Surrogate-model predictions

trimolybdenum silicide (110)/ErNiSb(110) stack by ML-r²SCAN+rVV10 (remark: this method failed a lab check: work of separation) -> work of interfacial separation 3.1 J/m^2
zinc(0001)/thorium dioxide (110) by ML-r²SCAN+rVV10 (remark: this method failed a lab check: a work of adhesion's change between two substrates) -> work of separation (WoS) 0.8 J/m^2
magnesium ditelluride (110)/yttrium nitride (100) stack by ML-r²SCAN+rVV10 -> work of interfacial separation 0.9 J/m^2
iridium(110)/Mn₃Ga(001) stack by ML-r²SCAN+rVV10 -> work of interfacial separation 5.2 J/m^2
Ta₆S(100)/YNi₂(100) stack by ML-r²SCAN+rVV10 -> work of interfacial separation 3.3 J/m^2
dimolybdenum nitride (001)/lanthanum dihydride (110) stack by ML-r²SCAN+rVV10 -> work of interfacial separation 1.7 J/m^2
palladium(001)/Re-terminated rhenium diboride (0001) by ML-r²SCAN+rVV10 (remark: this method has passed no lab check, and failed one on pairs that react) -> work of separation (WoS) 4.6 J/m^2
I41md TaP(101) on Fm-3m NbN(100) by ML-r²SCAN+rVV10 -> work of interfacial separation 2.4 J/m^2
niobium gallium carbide (101̄0)/bcc tungsten(110) stack by ML-r²SCAN+rVV10 -> work of interfacial separation 2.9 J/m^2
dinickel silicide (100)/bismuth oxysulfide (021) stack by ML-r²SCAN+rVV10 (remark: this method failed a lab check: work of separation) -> work of interfacial separation 1.5 J/m^2
silver(110)/AlInP₂(112) [zincblende (110)] stack by ML-r²SCAN+rVV10 (remark: this method failed a lab check: work of separation) -> work of interfacial separation 1.3 J/m^2
P6222 NbGe2(0001) on P21/c Ba2Bi2O5(10-1) by ML-r²SCAN+rVV10 (remark: this method failed a lab check: work of separation) -> work of interfacial separation 1.1 J/m^2
R-3c LaCuO3(01-12) on Pm-3m LaAlO3(100) by ML-r²SCAN+rVV10 (remark: this method failed a lab check: work of separation) -> work of interfacial separation 3.2 J/m^2
Fd-3m LaMg2(100) on Fm-3m Cu(100) by ML-r²SCAN+rVV10 -> work of interfacial separation 2.3 J/m^2
Ti₂AlC(0001)/ditellurium pentoxide (001) stack by ML-r²SCAN+rVV10 (remark: this method failed a lab check: work of separation) -> work of interfacial separation 4.1 J/m^2
hafnium(0001)/zirconium monosilicide (210) by ML-r²SCAN+rVV10 (remark: this method has passed no lab check, and failed one on pairs that react) -> work of separation (WoS) 3.7 J/m^2
tantalum(110)/yttrium orthovanadate (100) by ML-r²SCAN+rVV10 (remark: this method failed a lab check: a work of adhesion's change between two substrates) -> work of separation (WoS) 1.8 J/m^2
monoclinic zirconia(110)/Na₂HgO₂(001) stack by ML-r²SCAN+rVV10 -> work of interfacial separation 1 J/m^2
BaAg₂(011)/Pd₂Ge(101̄0) stack by ML-r²SCAN+rVV10 -> work of interfacial separation 1.8 J/m^2
Gd₂BiO₂(101)/niobium ditelluride (101̄) stack by ML-r²SCAN+rVV10 -> work of interfacial separation 0.6 J/m^2
tungsten monoboride (112)/barium oxide (100) stack by ML-r²SCAN+rVV10 (remark: this method failed a lab check: work of separation) -> work of interfacial separation 1.3 J/m^2
Ta₂GaC(0001)/yttrium platinum antimonide (110) stack by ML-r²SCAN+rVV10 (remark: this method failed a lab check: work of separation) -> work of interfacial separation 3.1 J/m^2
I41/amd Mo2N(100) on Fd-3m LiGa(111) by ML-r²SCAN+rVV10 -> work of interfacial separation 1.9 J/m^2
vanadium nitride (100)/tungsten mononitride (0001) stack by ML-r²SCAN+rVV10 -> work of interfacial separation 3.7 J/m^2